Output of a DFT surrogate for known or invented materials:

- Ag6Nb (I4/mmm): ML-r²SCAN reflectance (633 nm) 69.5 %
- Zr3AuGe3 (R3m): ML-r²SCAN reflectance (633 nm) 50.7 %
- Mg3Zn3Ga7Rh2Au (P-42_1m): ML-r²SCAN reflectance (633 nm) 66.6 %
- CoNi6Bi (P4/nmm): ML-r²SCAN reflectance (633 nm) 67.8 %
- Sn3WAl4 (Pm): ML-r²SCAN reflectance (633 nm) 58.7 %
- Y3Au7Ge4 (C2/m): ML-r²SCAN reflectance (633 nm) 55.6 %
- Cu2CrZn (F-43m): ML-r²SCAN reflectance (633 nm) 60.4 %
- HfNi6Ge4 (P-6m2): ML-r²SCAN reflectance (633 nm) 51.0 %
- ordered Hf0.5Ti0.5NiP2Pt (R-3m): ML-r²SCAN reflectance (633 nm) 50.5 %
- CaY3Rh4 (P4/mmm): ML-r²SCAN reflectance (633 nm) 57.6 %
- La2V8Cr2Co2Ag3 (Cm): ML-r²SCAN reflectance (633 nm) 57.6 %
- Sr2Pd3Si (R-3m): ML-r²SCAN reflectance (633 nm) 57.8 %